At the ML-r2SCAN+U level, FeGe2Mg3O8 [Pmc21] shows a formation energy of -2.39 eV per atom.
According to ML-r²SCAN, tetragonal BH4K(110) (from the bulk band edges) has an ionization energy of 7.17 eV.
At the ML-r2SCAN+rVV10 level, CaCs4H4S(120) [I4/m] (from the bulk band edges) shows an ionization energy of 3.39 eV.
According to ML-r²SCAN, In and Nb on each other's sites in Cu2In21Nb7ScZn4 [R-3m] (charge: 0) has an energy to exchange two nearby atoms of 1.74 eV.
At the ML-r2SCAN+rVV10 level, Sn11W8.7Si7.1Zn5.5O67.7 glass (remark: a learned potential made the glass) shows a formation energy of -2.12 eV/atom.
According to ML-r²SCAN, B6Hf2NaNi9 [P4/mmm] has a phonon-limited resistivity at 300 K of 34.1 μΩ cm.
According to ML-HSE, Gd4Hf3O12 [P1] has an electronic permittivity of 3.99.
At the ML-r2SCAN+rVV10 level, Fr2RbTe2Se3Br4 [P-1] shows an estimated band gap of 1.20 eV.
At the ML-r²SCAN level, CuN2Ti3(10-12) [P63/mmc] shows a work function of 3.43 eV.
At the ML-r2SCAN+rVV10 level, CuAlCOCl4 [P-1] shows a bulk modulus of 10.9 GPa.
According to ML-r²SCAN, Al12C10Ga6N5 [Cc] has an electronic permittivity by r2SCAN of 7.08.
According to ML-HSE06 + SOC, the In0.5625Ga0.4375As–GaAs0.3125P0.4375Sb0.25 heterointerface, strained to GaAs (001) (remark: this method failed a lab check) has an electron barrier from the first layer into the second of 0.70 eV.
At the ML-r2SCAN+rVV10 level, inverse perovskite GeOSr3 [Pnma] (calculated at 300 K) shows an isotopically pure lattice thermal conductivity of 2.07 W/(m K).
At the ML-r2SCAN+rVV10 level, B17ClH15O3Se [P-1] shows a hole mass of 11.5 m_e.
At the ML-r2SCAN+rVV10 with HSE06 band edges level, ML HfS2 supported on Fe(110) (remark: this method failed a lab check) shows an electron barrier of 0.35 eV.
According to ML-r2SCAN+rVV10, K8Po3Pr6Te12 [P2] has a formation energy of -1.53 eV per atom.
According to ML-r²SCAN, InGeSbSe glass (atomic ratio In:Ge:Sb:Se = 5:7:17:71) (remark: a learned potential made the glass) has a static dielectric constant of 16.8.
At the ML-r2SCAN+rVV10 with HSE06 band edges level, the Sc2Si2O7(111) (thortveitite type)–Ni(001) interface shows an electron barrier of 2.20 eV.
According to ML-r2SCAN+rVV10, Ga26LiMoP26(110) [F-43m] has an ionization energy of 5.14 eV.
At the ML-r²SCAN level, IrNiPtRu [P4/mmm] shows a shear modulus of 157 GPa.
At the ML-r2SCAN+rVV10 with HSE06 band edges level, a platinum dopant on a magnesium site (Pt_Mg) in MgSe [F-43m] (remark: further charges may be stable) shows a transition level above valence band (+1/0) of 0.98 eV.
According to ML-r²SCAN, Cr3S5Tl [C2/m] has a hole mass of 1.85 m_e.
At the ML-r²SCAN level, FeO(01-18) [R-3m] shows an adsorption energy of O by r2SCAN of 0.29 eV.
At the ML-r2SCAN with HSE06 band edges level, Ti3Ir on SiGe(001) (remark: this method failed a lab check) shows an electron barrier of 0.48 eV.
At the ML-r2SCAN+rVV10 level, B32.1Si4.3Al2.7O60.9 glass (remark: a learned potential made the glass) shows a Young's modulus of 33.7 GPa.
At the ML-r²SCAN level, ordered CdSe0.25S0.75 [P-43m] shows an electronic permittivity by r2SCAN of 5.74.
At the ML-r2SCAN+rVV10 level, an α-B6O(01-12)/rhombohedral CaCN2(01-12) junction (remark: this method failed a lab check) shows a work of separation of 1.68 J/m².
According to ML-r2SCAN with HSE06 band edges, ZrRh3/Si(100) (remark: this method failed a lab check) has an electron barrier of 0.54 eV.
According to ML-r2SCAN+rVV10, Ba4Pd3Sr8 [P-4m2] has an estimated band gap of 0.00 eV.
At the ML-r2SCAN+rVV10 level, K16OsS40Ti15(010) [P1] shows a surface energy of 0.34 J/m².
According to ML-r²SCAN, Mo3O12PaRb2 [R-3m] has a plasma frequency of 1.63 eV.
According to ML-r²SCAN, the a-SiO2/a-HfO2 interface with Li–Eu oxide interlayer (cation ratio 75:25) (remark: a learned potential made the glass; this method failed a lab check; the HfO2 is largely crystalline) has a threshold shift of -0.770 V.